1. HfNi$_{2}$O$_{5}$ (space group C2/m): ML-r2SCAN+U volume magnetization μ$_{0M}$ 0.007 T
2. Rh2CuSb (space group P-3m1): ML-r2SCAN Re(ε) at 633 nm -1.8